Q: What does ML-r²SCAN+rVV10 give for a Pt₃Sn(111) coating on graphite-structured C(0001) (remark: this method failed a lab check)?
A: The interface separation energy is 0.50 J/m^2.

Task: estimate the ML-r²SCAN+rVV10 result for TiAl(101) on SiO2(0001) (quartz structure) (remark: this method failed a lab check).
Answer: interface separation energy 0.23 J/m^2

Task: estimate the ML-r²SCAN+rVV10 result for a Pd(111) coating on Li₃PO₄(110) (remark: this method failed a lab check).
Answer: interface separation energy 0.66 J/m^2

Task: estimate the ML-r²SCAN+rVV10 result for a Pt(111) coating on HfC(001) (remark: this method failed a lab check).
Answer: interface separation energy 3.48 J/m^2

Task: estimate the ML-r²SCAN+rVV10 result for Cu(111) on TiSi2(111) (C49 structure) (remark: this method failed a lab check).
Answer: interface separation energy 2.76 J/m^2

Q: What does ML-r²SCAN+rVV10 give for a Zn(0001) coating on Mo₂B(101) (remark: this method failed a lab check)?
A: The interface separation energy is 3.14 J/m^2.

Q: What does ML-r²SCAN+rVV10 give for Li(110) on Al-ended Nb2AlC(0001) (211 MAX structure) (remark: this method failed a lab check)?
A: The interface separation energy is 1.99 J/m^2.

Task: estimate the ML-r²SCAN+rVV10 result for an Ag(001) coating on Al-ended LiAlO₂(101) (remark: this method failed a lab check).
Answer: interface separation energy 0.97 J/m^2

Task: estimate the ML-r²SCAN+rVV10 result for Ca(111) on NiSi2(111) (fluorite structure) (remark: this method failed a lab check).
Answer: interface separation energy 2.35 J/m^2

Task: estimate the ML-r²SCAN+rVV10 result for a V(110) coating on Co-ended CoSi(111) (remark: this method failed a lab check).
Answer: interface separation energy 4.77 J/m^2

Q: What does ML-r²SCAN+rVV10 give for a TiN(001) coating on La₂SiO₅(100) (remark: this method failed a lab check)?
A: The interface separation energy is 1.11 J/m^2.

Q: What does ML-r²SCAN+rVV10 give for an Ir(111) coating on Si-ended RuSi(111) (remark: this method failed a lab check)?
A: The interface separation energy is 3.91 J/m^2.

Q: What does ML-r²SCAN+rVV10 give for a Co(0001) coating on CoSi₂(110) (remark: this method failed a lab check)?
A: The interface separation energy is 4.19 J/m^2.

Task: estimate the ML-r²SCAN+rVV10 result for a Bi(0001) coating on W₂C(101) (remark: this method failed a lab check).
Answer: interface separation energy 1.67 J/m^2

Task: estimate the ML-r²SCAN+rVV10 result for an Al₃Sc(111) coating on YB₆(111) (remark: this method failed a lab check).
Answer: interface separation energy 1.78 J/m^2

Task: estimate the ML-r²SCAN+rVV10 result for a Mg(0001) coating on Ca-ended CaSnO₃(010) (remark: this method failed a lab check).
Answer: interface separation energy 0.92 J/m^2

Task: estimate the ML-r²SCAN+rVV10 result for a Ta(110) coating on MoB₂(01−12) (remark: this method failed a lab check).
Answer: interface separation energy 4.78 J/m^2

Q: What does ML-r²SCAN+rVV10 give for Ni(001) on V-ended VB2(0001) (aluminium diboride structure) (remark: this method failed a lab check)?
A: The interface separation energy is 5.66 J/m^2.

Q: What does ML-r²SCAN+rVV10 give for an Ir(001) coating on SrO-ended SrTiO₃(001) (remark: this method failed a lab check)?
A: The interface separation energy is 1.24 J/m^2.

Task: estimate the ML-r²SCAN+rVV10 result for a Pd(001) coating on YOF(0001) (remark: this method failed a lab check).
Answer: interface separation energy 0.61 J/m^2

Task: estimate the ML-r²SCAN+rVV10 result for a Ta(110) coating on CeO₂(110) (remark: this method failed a lab check).
Answer: interface separation energy 2.85 J/m^2

Q: What does ML-r²SCAN+rVV10 give for a Pd(001) coating on LiCl(110) (remark: this method failed a lab check)?
A: The interface separation energy is 0.78 J/m^2.

Task: estimate the ML-r²SCAN+rVV10 result for a CuPd(110) coating on TiC(001) (remark: this method failed a lab check).
Answer: interface separation energy 2.81 J/m^2

Q: What does ML-r²SCAN+rVV10 give for a Pt(001) coating on WSi-ended W₅Si₃(110) (remark: this method failed a lab check)?
A: The interface separation energy is 5.50 J/m^2.